Machine-learning estimates, not calculations

When interstitially diffusing H in the -1 charge state in WSe2 (P63/mmc) (bulk 2H) is calculated with ML-estimated r2SCAN, the energy barrier for diffusion (excluding formation) is 0.97 eV.

When In_int in charge state +3 in ZrSiO4 (I41/amd) (zircon-type) is calculated with surrogate r2SCAN, the long-range migration barrier is 0.36 eV.

When Co substituting C and migrating via a C vacancy with charge 0 in SiC (3C) is calculated with estimated r2SCAN, the rate-limiting migration barrier is 4.95 eV.

When the +2 state of Ru_i in ZrO2 (P42/nmc) (tetragonal) is calculated with ML-r2SCAN, the kinetic barrier to long-range diffusion is 2.67 eV.

We ran ML-predicted r2SCAN on Al_i, q = +1 in bixbyite In2O3 and found that its migration barrier is 1.38 eV.

When vacancy-assisted N on Cu sites (with V_Cu) in Cu (Fm-3m) (fcc) is calculated with ML-predicted r2SCAN, the long-range migration barrier is 0.98 eV.

We ran surrogate r2SCAN on Pd migration by the interstitial mechanism in C (Fd-3m) (diamond-cubic, charge +2) and found that its kinetic barrier to long-range diffusion is 3.31 eV.

When Au_int carrying total charge +2 in LiTaO3 (R3c) (rhombohedral) is calculated with ML-r2SCAN, the migration barrier is 1.56 eV.

We ran ML-HSE06 on the +2 state of S(i) in GeO2 (P42/mnm) (rutile) and found that its migration barrier is 1.41 eV.

When Au atom at an interstitial site in the +1 charge state in HfO2 (polar orthorhombic) is calculated with ML-estimated r2SCAN, the migration energy is 1.28 eV.

When Y(i) carrying total charge +3 in MgO (Fm-3m) (rock-salt) is calculated with surrogate HSE06, the migration energy is 3.16 eV.

We ran surrogate r2SCAN on diffusing Mo interstitials in the 0 charge state in In0.5Ga0.5As, with In and Ga in alternate (001) planes (the real alloy is mostly random) and found that its rate-limiting migration barrier is 0.73 eV.

When Ti(i) in the 0 charge state in AlN (wurtzite) is calculated with surrogate r2SCAN, the migration barrier is 1.87 eV.

We ran ML-estimated r2SCAN on Co_int carrying total charge +1 in bixbyite Sc2O3 and found that its migration barrier is 1.5 eV.

We ran estimated r2SCAN on mobile interstitial Ta carrying total charge 0 in zinc-blende BAs and found that its hopping barrier for long-range diffusion is 2.68 eV.

We ran estimated r2SCAN on the Sn_Ge–V_Ge complex in charge state -2 in Ge (Fd-3m) (diamond-cubic) and found that its diffusion barrier is 1.07 eV.

When diffusing Ni interstitials in the +3 charge state in Ga2O3 (C2/m) (β-phase) is calculated with ML-estimated r2SCAN, the long-range migration barrier is 0.62 eV.

We ran estimated r2SCAN on interstitial Mn diffusion in CdTe (F-43m) (zinc-blende, charge +2) and found that its migration barrier is 0.67 eV.

We ran ML-estimated HSE06 on interstitial C diffusion in Al2O3 (C2/m) (θ-phase, charge 0) and found that its migration enthalpy is 1.54 eV.

When Be_int^0 in zinc-blende GaAs is calculated with surrogate r2SCAN, the kinetic barrier to long-range diffusion is 0.81 eV.

We ran ML-predicted r2SCAN on the +1 state of Hf in interstitial configuration in WS2 (P63/mmc) (bulk 2H) and found that its energy barrier for diffusion (excluding formation) is 1.69 eV.

When Zn_Ti + V_Ti complex carrying total charge -6 in rutile TiO2 is calculated with surrogate r2SCAN, the diffusion barrier is 1.58 eV.

We ran ML-r2SCAN on Cr(i) with charge +2 in InP (F-43m) (zinc-blende) and found that its kinetic barrier to long-range diffusion is 1.01 eV.

When substitutional B on the Zn sublattice diffusing with a Zn vacancy [-1] in ZnO (P63mc) (wurtzite) is calculated with estimated r2SCAN, the rate-limiting migration barrier is 2.02 eV.

When interstitially diffusing Fe carrying total charge +3 in GaN (P63mc) (wurtzite) is calculated with ML-predicted r2SCAN, the diffusion barrier is 1.48 eV.

When the interstitial W atom with charge +1 in SnO2 (rutile) is calculated with estimated r2SCAN, the hopping barrier for long-range diffusion is 1.37 eV.

We ran ML-estimated r2SCAN on K migration by the vacancy mechanism in Al (Fm-3m) (fcc, on Al's site, paired with a vacancy of Al) and found that its migration barrier is 1.5 eV.

When mobile interstitial Cr in charge state -1 in SiGe (ordered zinc-blende) is calculated with estimated r2SCAN, the migration enthalpy is 0.76 eV.

We ran estimated r2SCAN on Co-site Si with an adjacent Co vacancy in Co (P63/mmc) (hcp) and found that its activation energy for migration is 0.8 eV.

When Br_O–V_O pair in charge state +1 in Y3Al5O12 (Ia-3d) (garnet) is calculated with ML-estimated r2SCAN, the migration energy is 3.58 eV.

When interstitial Ag diffusion in HfSiO4 (I41/amd) (zircon-type, charge +2) is calculated with ML-estimated r2SCAN, the migration barrier is 0.29 eV.

We ran ML-r2SCAN on Sn_Zn bound to a nearest-neighbour Zn vacancy, q = 0 in ZnSe (F-43m) (zinc-blende) and found that its kinetic barrier to long-range diffusion is 1.64 eV.